Learned estimates of DFT results.

In<sub>x</sub>Al<sub>1−x</sub>P (x = 0.8125)/AlAs<sub>1−x</sub>P<sub>x</sub> (x = 0.75) interface grown on Ga<sub>0.6875</sub>Al<sub>0.3125</sub>Sb(110) by ML-HSE06 with spin–orbit coupling (remark: this method failed a lab check) -> conduction-band offset (AlAs<sub>0.25</sub>P<sub>0.75</sub> minus In<sub>0.8125</sub>Al<sub>0.1875</sub>P) 0.0 eV
Ge/AlAs<sub>1−x</sub>P<sub>x</sub> (x = 0.8125) interface grown on Ge(110) by ML-HSE06 with spin–orbit coupling (remark: this method failed a lab check) -> conduction-band offset (AlAs<sub>0.1875</sub>P<sub>0.8125</sub> minus Ge) -0.2 eV
In<sub>0.5</sub>Al<sub>0.4375</sub>Ga<sub>0.0625</sub>As/In<sub>0.5625</sub>Al<sub>0.4375</sub>As<sub>0.5625</sub>P<sub>0.4375</sub> interface grown on InP(001) by ML-HSE06 with spin–orbit coupling (remark: this method failed a lab check) -> conduction-band offset (In<sub>0.5625</sub>Al<sub>0.4375</sub>As<sub>0.5625</sub>P<sub>0.4375</sub> minus In<sub>0.5</sub>Al<sub>0.4375</sub>Ga<sub>0.0625</sub>As) 0.2 eV
In0.5Al0.5As/AlAs0.4375Sb0.5625 on InAs(001) by ML-HSE06 with spin–orbit coupling (remark: this method failed a lab check) -> conduction-band offset (AlAs<sub>0.4375</sub>Sb<sub>0.5625</sub> minus In<sub>0.5</sub>Al<sub>0.5</sub>As) 0.5 eV
CdSe/Al<sub>0.375</sub>Ga<sub>0.625</sub>As<sub>0.6875</sub>P<sub>0.3125</sub> interface grown on InAs(001) by ML-HSE06 with spin–orbit coupling (remark: this method failed a lab check) -> conduction-band offset (Al<sub>0.375</sub>Ga<sub>0.625</sub>As<sub>0.6875</sub>P<sub>0.3125</sub> minus CdSe) 0.5 eV
CdS/Al0.1875Ga0.8125P on Zn0.875Cd0.125Se(001) by ML-HSE06 with spin–orbit coupling (remark: this method failed a lab check) -> conduction-band offset (Al<sub>0.1875</sub>Ga<sub>0.8125</sub>P minus CdS) 0.6 eV
In<sub>0.1875</sub>Al<sub>0.125</sub>Ga<sub>0.6875</sub>As/MgS<sub>1−x</sub>Se<sub>x</sub> (x = 0.0625) interface grown on GaAs(001) by ML-HSE06 with spin–orbit coupling (remark: this method failed a lab check) -> conduction-band offset (MgS<sub>0.9375</sub>Se<sub>0.0625</sub> minus In<sub>0.1875</sub>Al<sub>0.125</sub>Ga<sub>0.6875</sub>As) 0.6 eV
Al0.4375Ga0.5625Sb/In0.1875Al0.25Ga0.5625As0.3125Sb0.6875 on GaAs0.25Sb0.75(001) by ML-HSE06 with spin–orbit coupling (remark: this method failed a lab check) -> conduction-band offset (In<sub>0.1875</sub>Al<sub>0.25</sub>Ga<sub>0.5625</sub>As<sub>0.3125</sub>Sb<sub>0.6875</sub> minus Al<sub>0.4375</sub>Ga<sub>0.5625</sub>Sb) -0.4 eV